Surrogate-model predictions

Fm-3m NbN(100) on Pm-3m NdHg(100) was studied in surrogate r2SCAN+rVV10, where its work of separation (WoS) equals 2.06 J m-2.

Within surrogate r2SCAN+rVV10, the MAX-phase Ti2AlN (10-10)/bcc V (110) interface is found to have a work of separation (WoS) of 2.73 J m-2.

Within surrogate r2SCAN+rVV10, Im-3m V(100) on R3m Sb2TeSe2(0001) (remark: this method failed a lab check: work of separation) is found to have a work of separation (WoS) of 2.43 J m-2.

Within surrogate r2SCAN+rVV10, the C15 YRh2 (110)/cubic ZrO2 (110) interface (remark: this method failed a lab check: work of separation) is found to have a work of separation (WoS) of 2.39 J m-2.

P4/mbm Mo3B2(201) on Pa-3 CuS2(100) was studied in surrogate r2SCAN+rVV10, where its work of separation (WoS) equals 2.73 J m-2.

the monoclinic Lu2WO6 (101)/cubic LiBr (110) interface was studied in surrogate r2SCAN+rVV10, where its work of separation (WoS) equals 1.05 J m-2.

the monoclinic NbSe3 (001)/tetragonal TiAlN2 (001) [rock salt (100)] interface was studied in surrogate r2SCAN+rVV10, where its work of separation (WoS) equals 1.48 J m-2.

the cubic TaC (100)/trigonal MgBe2N2 (10-11) interface was studied in surrogate r2SCAN+rVV10 (remark: this method failed a lab check: work of separation), where its work of separation (WoS) equals 0.72 J m-2.